Rough figures, taken from calculations and perturbed at random

When In on Hf's site next to interstitial Cu in monoclinic HfO2 (P21/c) is calculated with approximate HSE06, the thermodynamic +1/0 level above the valence band is 2.92 eV. We ran approximate HSE06 on Be replacing a Ga atom paired with Be at a Ga site in β-Ga2O3 and found that its binding energy of the complex formed via Be_Ga(-1) + Be_Ga(0) → Be_Ga–Be_Ga(-1) is 0.21 eV. When Zn occupying one Ga site directly beside Li substituting for Ga in wurtzite GaN is calculated with approximate HSE06 (remark: the host may rearrange around Li_Ga–Zn_Ga(+1); a lower state of Li_Ga–Zn_Ga(+1) may be missing), the binding energy (positive if they attract) (Fermi level at the valence band's top) is 1.74 eV. We ran approximate HSE06 on substitutional Ti on the Si sublattice beside substitutional S on the C sublattice in 4H-SiC and found that its location of ε(+2/+1) above the valence band edge is 1.93 eV. When O on Se's site next to a vacancy of Se in bulk 2H-WSe2 is calculated with approximate HSE06, the binding energy when E_F lies at the conduction band's bottom is 0.53 eV. When an extra O atom between lattice sites and the Si vacancy on neighbouring sites in diamond cubic Si is calculated with approximate HSE06, the binding energy with the Fermi level at the valence band's top is 1.62 eV. We ran approximate r2SCAN on the interstitial Ru atom in charge state +1 in θ-Al2O3 (unpaired electrons: 1) and found that its migration barrier (along [0 1 0]) is 0.91 eV. When mobile interstitial H in the -1 charge state in monoclinic ZrO2 is calculated with approximate r2SCAN, the diffusion barrier (within the (1 0 0) plane) is 1.67 eV.